Surrogate-model predictions

| crystal | space group | system | theory | remark | distance of the +4/+3 level below the conduction band [eV] |
|---|---|---|---|---|---|
| monoclinic HfO2 | P21/c | interstitial N beside a Co_i interstitial | ML-estimated HSE06 | shallow levels aren't counted | 4.24 |